Al4Fe9Y in I4/mcm
functional: ML-r2SCAN meta-GGA
μ_0M: 1.33 T

BiSnInNa in P-1
functional: ML-r2SCAN meta-GGA
bandgap calculated with spin–orbit coupling (SOC): 0.0 eV

NpPbAu2O6 in R3
functional: ML-r2SCAN meta-GGA
electron effective mass along the c axis: 4 mₑ

Ca2AsPO7 in Cm
functional: ML-r2SCAN meta-GGA
wavenumber ν̃ of the most intense IR line: 968 cm-1

TaSiSe in P4/nmm
functional: ML-r2SCAN meta-GGA
density of states at the Fermi energy: 0.39 per eV per atom

ZnFeThP3O12 in R3c, at T = 300 K
functional: ML-r2SCAN+U
κ_lat (grain size 100 nm): 1.3 W/mK

Hg0.5625Zn0.125Mg0.3125Se0.625Te0.375/In0.0625Al0.5625Ga0.375As0.4375Sb0.5625 heterojunction, strained to GaSb (001)
functional: ML-HSE06 + SOC
estimated E_g(In0.0625Al0.5625Ga0.375As0.4375Sb0.5625): 1.1 eV

HgZr2SrSb4 in Cmm2
functional: ML-r2SCAN+rVV10
Young's modulus E: 76 GPa

BiCe3I3 in I4_132
functional: ML-r2SCAN+rVV10
interband ε_2 at 2 eV: 4.0

VNiCo2 in I4/mmm
functional: ML-r2SCAN meta-GGA
μ_0M: 0.48 T

Ni9Cu2Se2 in I-4m2
functional: ML-r2SCAN meta-GGA
universal anisotropy index A^U: 0.6

Sr5NS3 in P2/m
functional: ML-r2SCAN+rVV10
density of states at the Fermi energy: 0.09 per eV per atom

Ni4LaBaSi2 in P-6m2
functional: ML-r2SCAN meta-GGA
θ_D: 290 K

GaNi3La2Ge4 in P-4m2
functional: ML-r2SCAN meta-GGA
hyperbolic spectral bandwidth Δ(ħω): 0.00 eV

ZnAg2GeSe4 in I-42m, As replacing Ge, growth conditions most conducive to defect formation
functional: ML-r2SCAN with HSE06 band edges
remark: further charges may be stable
formation energy (charge 0, Fermi level at VBM): 1.0 eV

Ni9AlSn2 in P4/mmm
functional: ML-r2SCAN meta-GGA
log-log slope of magnetic moment versus volume: 1.8